Estimated by a model fitted to DFT

| Compound | Case | Method | Result |
|---|---|---|---|
| monoclinic HfO2 | Cu interstitial paired with a K atom at an interstitial site | estimated HSE06 | energy lowering upon pairing, Cu_i(-1) + K_i(-1) → Cu_i–K_i(-2) 0.31 eV |
| α-quartz SiO2 | complex of substitutional Y on the Si site and C at a site normally held by Si at nearest-neighbour separation | ML-HSE06 | binding energy for all-neutral constituents 1.52 eV |